About these data: all values are estimated by a machine-learned model of the named method and are neither calculated nor measured. Some random noise has been added.

Density functional theory with ML-predicted HSE06 puts the binding energy (separated minus paired, all defects neutral) for Pt substituting for Zr and a single vanadium atom replacing Zr in adjacent positions in the ZrSiO4 lattice at 4.2 eV.
The ML-predicted HSE06 functional places the pair binding energy (energy of the isolated neutral defects minus that of the neutral pair) for the first-neighbour pair formed by one Y atom in place of a host Zn atom and the Zn monovacancy in zinc-blende ZnTe at 2.30 eV.
The ML-predicted HSE06 number for the pairwise binding energy of the 1NN complex of Cr substituting for Mo with Nb on the Mo sublattice in bulk 2H-MoS2 (remark: all defects neutral) is 0.1 eV.
The ML-predicted HSE06 result for the neutral complex binding energy of a complex of an interstitial Au atom and a single Sn atom replacing Si at nearest-neighbour separation in orthorhombic Si2N2O is 0.5 eV.
The neutral-pair binding energy (positive when the pair is more stable than its separate neutral parts) that ML-predicted HSE06 assigns to the H-on-O substitution as a nearest neighbour of Ni occupying one Zr site in ZrO2 is 1.27 eV.
